Predictions of a model fitted to DFT for known or invented materials

Crystal	Symmetry	Case	Functional	Remark	Result
face-centered cubic Rh(111) on an orthorhombic Ag3AsS4(110) substrate	-	-	ML-r2SCAN+rVV10 with HSE06 band edges	this method failed a lab check	electron barrier 0.59 eV
GeSb2S4(0001) [R-3m] covered by tetragonal FeNi(100)	-	-	ML-r2SCAN+rVV10	this method failed a lab check	work of separation 2.18 J/m²
Mg4OCl2	Imm2	-	ML-DFT-PBEsol	-	shear modulus 12.1 GPa
amorphous Fe59Ga41 oxide	-	-	ML-r2SCAN+rVV10	a learned potential made the glass	density 5.16 g/cm³
KNaCrO4(0001)	P3m1	-	ML-DFT-r2SCAN	-	ionization potential 5.78 eV
a-ITZO (In:Sn:Zn = 77:12:11)	-	-	ML-DFT-r2SCAN	a learned potential made the glass	static dielectric constant 15.9
amorphous Ta58Sb22La20 oxide	-	-	ML-DFT-r2SCAN	a learned potential made the glass	static dielectric constant 18.0
BaTiO3 (barium titanium oxide)	Pm-3m	Ba vacancy diffusion, ion charge: 2, path: the easiest	ML-r2SCAN on a learned potential's paths	-	migration barrier 4.64 eV
BaCd2P2	P-3m1	Ba vacancy, at the chemical potential limit most favorable to the defect	ML-r2SCAN+rVV10 with HSE06 band edges	further charges may be stable	formation energy with Fermi level in mid gap 1.09 eV
PbAs2O6	P63/mcm	(0001) surface	ML-RPBE	-	adsorption energy of H by RPBE 1.18 eV
PdAu7	Fm-3m	-	ML-DFT-r2SCAN	-	estimated band gap 0.00 eV
Sc2S6As3	C2	-	ML-DFT-r2SCAN	-	shear modulus 13.6 GPa
Rb2ZrBr6(1 3 0)	P1	-	an ML model of the study of adsorption in HSE06+D4 (starting from r2SCAN's structures)	-	adsorption energy of O by HSE06+D4 2.30 eV
Ti(11-20) contact to ML h-BN	-	-	ML-r2SCAN+rVV10 with HSE06 band edges	this method failed a lab check	electron barrier 1.56 eV
a-Si0.8Sr0.2O1.8–GaN interface	-	-	ML-r2SCAN with hybrid band edges	a learned potential made the glass; this method failed a lab check	electron barrier 3.38 eV
film of RuAl(110) on Zr-ended CaZrO3(010) (orthorhombic perovskite type)	-	-	ML-r2SCAN+rVV10 with HSE06 band edges	-	electron barrier 2.28 eV